Learned estimates of DFT results for known or invented materials (not simulated directly):

orthorhombic MgPd3O6 (Cmmm, no. 65), (131) surface / ML-DFT-r2SCAN / ionisation energy: 6.12 eV
orthorhombic Cs2MgCl4 (Pnma, no. 62), (001) surface / ML-r²SCAN+rVV10 / ionisation energy: 6.70 eV
monoclinic Ag2In2SnS6 (C2/m, no. 12), (11-2) surface / ML-r²SCAN+rVV10 / ionisation energy: 5.96 eV
Ba5Mo2O9(O2) (C2/c), (001) surface / ML-DFT-r2SCAN / ionisation energy: 3.55 eV
La2OF4 (C2/c), (110) surface / ML-DFT-r2SCAN / ionisation energy: 6.59 eV
CdZnBiCl (Pmma), (001) surface / ML-r²SCAN+rVV10 / ionisation energy: 5.06 eV
triclinic Sr2InTaO6 (P-1, no. 2), (10-1) surface / ML-DFT-r2SCAN / ionisation energy: 5.38 eV
orthorhombic MgSc2O4 (Cmce, no. 64), (100) surface / ML-DFT-r2SCAN / ionisation energy: 6.67 eV